Estimates for ideal, clean interfaces

Crystal; Method; Interface separation energy [J/m2]
film of RuAs₂ (101) (Pnnm) on CuRhO₂ (011̄2) (R3̄m); ML-estimated r2SCAN+rVV10; 2.03